Estimates, from a fitted model

Columns: ML-estimated fundamental band gap [electron-volts]; ML-estimated energy of formation [eV/at.]; ML-estimated Young modulus [GPa]; ML-estimated modulus of compression [GPa]; ML-estimated static dielectric constant
Cs2Sn(AsSe3)2 (space group P-3): 1.45 -0.65 24.7 18 14.5
YSeS3: 1.97 -1.32 52 40 9.4
SiGa2Se: 1.70 -0.36 88 67 13.6
EuCd0.08Zn0.92GeS4: 2.50 -1.24 58 46 10.0
LaCaTeO: 1.96 -2.64 78 63 15.9
Sn2Ba2Sb2O: 0.48 -1.19 55 40 26.2
Ca0.2Ba1.8ScNbO6 (space group Fm-3m): 3.77 -3.47 237 150 45.1
La2CdSe4: 1.92 -1.81 59 60 16.1
K2Zn0.15Hg2.85Ge2S8: 2.69 -0.66 33.6 25 12.5
Bi3GaS6: 1.44 -0.46 49.7 42 49.2
LiNa3GeSe4: 2.45 -1.06 26.9 25 9.3
TbLiSe2: 2.58 -1.91 65 43 17.0
PdS0.06Se0.94 (space group P42/m): 0.55 -0.34 73 110 19.3
P0.9O0.1: 1.51 -0.22 44.7 25 10.1
Sb10S24Te3: 1.55 -0.19 33.5 22 48.4
EuHf0.08Zr0.92S3: 1.08 -2.09 91 74 34.1